| compound | symmetry | functional | remark | result |
|---|---|---|---|---|
| amorphous B49Si42W9 | - | ML-r2SCAN | a learned potential made the glass; the modulus is about 15% above a fully relaxed glass's | modulus of elasticity 143 GPa |
| amorphous Hf0.55Al0.45O0.83N0.63 | - | ML-r2SCAN+rVV10 | a learned potential made the glass | modulus of elasticity 169 GPa |
| Na2GaCuSn2 | #14 | ML-r2SCAN | - | formation energy per atom -0.16 eV/atom |
| P6/mmm YCo5(10-10) on Fm-3m PbSe(100) | - | ML-r2SCAN+rVV10 | this method failed a lab check | interfacial work of separation 1.89 J/m^2 |